At the ML-r²SCAN level, Sr$_{2}$ZrSc$_{4}$Ti$_{3}$Co$_{4}$ (Cm) shows an optical absorption per unit volume of a small spherical particle in water between 700 and 1350 nm of 5.14 μm²/μm³.

At the ML-r²SCAN level, RbNaZn2O3 (P42/mnm) shows a sum of IR intensities of 2767 km/mol.